Crystal & Space group & Method & Remark & Result \\
\hline
P0.46Si0.21B0.18Ca0.15O1.99 glass & - & ML-r2SCAN+rVV10 & a learned potential made the glass & energy of formation -2.67 eV atom⁻¹ \\
Na2Se3Sn & P21/c, no. 14 & ML-HSE06 & - & high-frequency dielectric constant ε_∞ 4.87 \\